Estimates from a network trained on simulations for real and hypothetical materials

ML-r2SCAN+rVV10 gives a (001)-oriented C24H18CuN2O8 surface [#2] a specific surface energy of 0.18 J/m2. ML-r2SCAN+rVV10 predicts that a (021)-oriented Pb8Sn7IrTe16 surface [#8] has a specific surface energy of 0.40 J/m2. ML-PBEsol gives a (010)-oriented Ba7In3N2 surface [#65] a specific surface energy of 0.41 J/m2. ML-r2SCAN gives a (111)-oriented MgZn7Se8 surface [#216] a specific surface energy of 0.62 J/m2.